These calculated values have been blurred a little, so none is exact

We ran approximate HSE on Vac_{Cu} in copper oxide Cu2O (Pn-3m) (remark: the host may rearrange around v_Cu(0)) and found that its (−/0) defect level above the top of the valence band is 0.74 eV.
When Bi on Si's site next to S on Si's site in diamond cubic Si (Fd-3m) is calculated with approximate HSE, the association energy for Bi_{Si}⁺ + S_{Si}⁰ -> (Bi_{Si}-S_{Si})⁺ (> 0 is attractive) is 1.34 eV.
When a nearest-neighbor Li_{i}–Ca_{Ga} pair in wurtzite GaN is calculated with approximate HSE, the (0/+) defect level above the top of the valence band is 0.61 eV.
We ran approximate HSE on a nearest-neighbor Zr_{Si}–Al_{Si} pair in quartz (SiO2) (P3_221) and found that its association energy for neutral defects (> 0 is attractive) is -0.15 eV.
We ran approximate HSE on a nearest-neighbor Vac_{O}–N_{O} pair in A-La2O3 (remark: a level of N_O–v_O may be missing) and found that its association energy for N_{O}⁻ + Vac_{O}²⁻ -> (N_{O}-Vac_{O})³⁻ (> 0 is attractive) is 0.28 eV.
When a nearest-neighbor Zr_{Al}–Zn_{Al} pair in w-AlN is calculated with approximate HSE (remark: at or just beyond a band edge in HSE06), the (2−/−) defect level above the top of the valence band is 6.57 eV.
When a nearest-neighbor H_{i}–Nb_{Zr} pair in monoclinic ZrO2 (P2_1/c) is calculated with approximate HSE, the association energy for Nb_{Zr}⁺ + H_{i}⁻ -> (Nb_{Zr}-H_{i})⁰ (> 0 is attractive) is -0.02 eV.
We ran approximate HSE on a nearest-neighbor Vac_{O}–Al_{Si} pair in zircon-type ZrSiO4 and found that its association energy for Al_{Si}⁰ + Vac_{O}²⁺ -> (Al_{Si}-Vac_{O})²⁺ (> 0 is attractive) is 1.03 eV.
We ran approximate HSE on F on O's site next to Ti on Al's site in α-Al2O3 (R-3c) and found that its association energy for F_{O}⁺ + Ti_{Al}⁻ -> (F_{O}-Ti_{Al})⁰ (> 0 is attractive) is 0.99 eV.
We ran approximate r²SCAN on interstitial Mn diffusion in bulk 2H-WS2 (net charge 0, unpaired electrons: 3) (remark: In r2SCAN, at the highest saddle, 1.0 electrons are in levels that lie above the host's conduction edge or under 0.15 eV below it, so they may be the host's, and the defect may not hold this charge there) and found that its migration energy in the (0 0 1) plane is 0.51 eV.
We ran approximate HSE on a nearest-neighbor Si_{Al}–N_{O} pair in rhombohedral perovskite LaAlO3 and found that its (+/4+) defect level above the top of the valence band is 0.92 eV.
We ran approximate r²SCAN on interstitial Ga diffusion in zircon-type HfSiO4 (triply positive) and found that its barrier to migration in the [0 0 1] direction is 0.55 eV.